Estimates, from a fitted model

For each compound: ML-estimated lattice thermal conductivity κ_L [W/(m K)]; ML-estimated melting point [K]; ML-estimated formation enthalpy [eV/atom]; ML-estimated volume per atom [Å³ per atom]
GeTb3SbTe7: 0.66 1329 -1.04 29.5
SmLi3Cl6: 1.0 807 -2.33 21.6
Ce2SrS4: 2.2 2046 -2.46 24.4
TiAuSi: 7.2 1722 -0.55 15.75
HfNa2Se3: 1.7 1321 -1.49 23.8
CuLi4Tb (space group P6/mmm): 3.3 652 -0.04 20.5
V0.85CoAs0.95P0.05: 5.8 1432 -0.45 13.11
CdLaLiSe3: 1.7 1300 -1.52 25.4
CuTi0.2Sn1.8S4: 2.0 999 -0.57 21.0
Rh2S2Tm5: 3.0 1706 -1.35 21.5
Sc5Si7Ni9: 7.1 1761 -0.84 13.70
Cu0.675Ga0.5805In0.0645Ge0.345S2: 4.1 1236 -0.66 19.85
Fe2SrSb2: 2.7 1427 -0.42 22.6
IrAl3: 3.4 1780 -0.70 15.18
IrTbSb (space group F-43m): 2.9 1984 -0.95 21.5
ZrCd2Sb2 (space group P-3m1): 1.6 1105 -0.36 26.4
Al2Sr3As4: 1.5 1646 -1.08 26.7
Cd2BaN2: 4.3 1328 -0.24 17.57
Bi2Cd2Eu: 1.3 904 -0.45 30.8
Eu3O6Sc: 4.1 2415 -3.60 14.41
Ir0.92Rh0.08Ga3: 1.3 1218 -0.43 17.07
SnCuBiLi: 1.5 686 -0.21 21.0
FeInBaAs2: 2.3 1342 -0.67 25.1
Y5SiS4 (space group I4/m): 9 2419 -2.03 21.6
Ta3RhSe6: 3.8 1585 -0.87 19.83
ordered GeS1.25Se0.75: 3.3 906 -0.41 26.2
ordered Mg0.75Zn0.25 (space group P63/mmc): 2.4 823 -0.07 20.3
SnGaTe3: 1.0 835 -0.31 31.8
GaNaSe2: 1.5 1042 -1.02 24.2
Pt0.99Ni0.01P2: 47 1827 -0.76 15.34
LaFe4Bi12: 0.9 863 -0.05 25.7
dicobalt triselenide: 6.2 1162 -0.37 16.52